Estimated by a model fitted to DFT

crystal; method; work of separation per unit area [J m⁻²]
cubic Pt(111) deposited on hexagonal LaGa2(10-12); ML-estimated r2SCAN+rVV10; 3.61